Output of a DFT surrogate for known or invented materials.

compound & space group & theory & result \\
\hline
CoIrSb5As & C2/m & ML-r²SCAN & density of states at the Fermi level 0.097 per eV per atom \\
Sr5Pd2Sb & I4/mcm & ML-r²SCAN & bandgap calculated with spin–orbit coupling (SOC) 0.00 eV \\